Calculated results with some random noise added

formula	system	theory	binding energy (positive if they attract) (F_O(+1) + La_Hf(0) → F_O–La_Hf(+1)) [eV]
ferroelectric orthorhombic HfO2	F–La defect pair (F_O–La_Hf)	approximate HSE	0.53